HfTa5C6 [C2/m] by ML-r²SCAN => plasma frequency 6.9 eV
Sc2OsRh [Fm-3m], (100) surface by ML-r2SCAN+rVV10 => workfunction 3.7 eV